According to ML-r2SCAN+D3, a-Se-Si-Ga (28 at.% Si and 19 at.% Ga, balance Se) (remark: a learned potential made the glass) has a formation energy of -0.4 eV per atom.
At the ML-r2SCAN+D3 level, amorphous Ga22Si6Se25Te47 (remark: a learned potential made the glass) shows a formation energy of -0.2 eV per atom.
According to ML-r2SCAN, amorphous Si51Ta32Co17 oxide (remark: a learned potential made the glass) has a formation energy of -2.8 eV per atom.
At the ML-r2SCAN level, amorphous Y45Al43Si12 oxide (remark: a learned potential made the glass) shows a formation energy of -3.4 eV per atom.